Estimates, from a fitted model

# ML-estimated band gap [electronvolts]; ML-estimated Debye temperature Θ_D [K]
Cd8B4.95V0.05O15F = 3.34 350
Mo3K2SO13 = 3.05 280
K6Ta3.2Nb0.8S25 = 1.99 200
Ta3EuO9 = 3.38 410
K0.5Na1.5Be3SiAs4 = 1.60 340
KZn1.6Ca0.4BBr2O3 = 5.91 230
Co0.02S2Sn0.98 = 2.13 230
CoFeO3 = 1.49 580
TlBaSbSe3 = 1.52 150
Ta1.99Sb0.01O5 = 4.14 390
AlN0.97Sb0.03 = 4.93 890
Rb2SbAgBr6 = 2.14 140
La0.15Lu2.85Al5O12 = 6.58 610
Sb2OBr2 = 2.10 160
Mn8Br2O11 = 1.98 360
Ag3NaBa2S5 (C2/m, no. 12) = 1.31 220
Li0.94K0.06I = 5.94 190
K2.85Cs0.15BS3 = 3.49 210
CrAsS4 (C2/m, no. 12) = 1.11 270
AlH3N2 = 5.21 550
CoC2N2 = 3.38 330
Rb0.7Cs0.3MnF3 (Pm-3m, no. 221) = 7.23 350
Na2SrSi0.95As0.05S4 = 3.99 300
Ta6K2Ba7Se29 = 1.62 150
Rb6I4S = 3.42 120
Cu5.1Ca0.9Ge6O24H12 = 3.53 460
LiNa2AsS3 = 2.83 270
HgNd2S4 = 2.06 220
CdNd4S3O16 = 5.85 390
Cs0.9Rb0.1GaS2 = 3.82 190
K0.4Na0.6Tl2RhF6 = 2.70 220
ErRbTe2 (C2/c, no. 15) = 2.38 170